Estimates for ideal, clean interfaces

Nb4N5(001) (I4/m)/TiSi(210) (Pnma) was studied in ML-predicted r²SCAN+rVV10, where its work of separation equals 2 J/m².